1. rock-salt NbN(100) on MgAl₂O₄(110): ML-r²SCAN+rVV10 with HSE06 band edges (remark: this method failed a lab check) n-type SBH 2.84 eV
2. Co₂Si(100) on CaAgP(101̄0): ML-r²SCAN+rVV10 with HSE06 band edges (remark: this method failed a lab check) n-type SBH 0.07 eV